Mg2La2O7 (space group Fd-3m)
functional: ML-r2SCAN
mean linear thermal expansion at 300 K: 13 ppm/K

TiCr2/GaN(0001)
functional: ML-r2SCAN
interface energy: -0.2 J/m²

Ca2Pb3O8 (space group C2/m)
functional: ML-r2SCAN
static dielectric constant: 12

Cs2AgTaTe4 (space group P312)
functional: ML-HSEsol
remark: without LO-TO splitting
highest zone-center phonon: 217 cm⁻¹

Pt(111) on BaF2(110) (fluorite structure)
functional: ML-r2SCAN+rVV10 with HSE06 band edges
electron barrier: 5.1 eV

Tl4SiS4 (space group Pa-3), point defect Cr_Si
functional: an ML model of the study of a defect (r2SCAN, against HSE06's band edges)
remark: further charges may be stable
defect's formation energy in mid-gap, under the growth that favours it: 0.8 eV

BaMn2N3 (space group Cmcm)
functional: ML-r2SCAN
bulk modulus: 86 GPa

crystalline Nb3VN4 on amorphous Al2O3 with 7 O/nm² between them
functional: ML-r2SCAN
remark: a learned potential made the glass; this method failed a lab check
effective work function: 5.8 eV

In0.625Ga0.375As0.25P0.75/In0.0625Al0.9375As heterostructure, strained to GaAs (001)
functional: ML-HSE06+SOC
remark: this method failed a lab check
hole barrier from the first layer into the second: 0.2 eV

CsH2AsO4 (space group P2_1/c)
functional: ML-r2SCAN
hole mass: 20 m_e

Bi(NO3)3 (space group P2_1/c), point defect O_i, defect formation energy minimized over growth conditions
functional: ML-r2SCAN with HSE06 band edges
remark: further charges may be stable
formation energy with Fermi level in mid gap: 1.8 eV

Al3Sn4Ge2N12 (space group R3m)
functional: ML-r2SCAN
shear modulus: 107 GPa

Fe8PtSi8(001) surface (space group P2/m)
functional: ML-r2SCAN
adsorption energy of F by r2SCAN: -0.9 eV

crystalline Ni3Mo on amorphous HfO2 with 4.5 O/nm² between them
functional: ML-r2SCAN
remark: a learned potential made the glass; this method failed a lab check
effective work function: 4.9 eV

CrGa2F9 (space group P6_3)
functional: ML-r2SCAN+U and HSE06
electronic permittivity: 2.2

TaMo7 (space group Im-3m), Mo vacancy migration, path: the easiest
functional: ML-r2SCAN on a learned potential's paths
migration barrier: 1.6 eV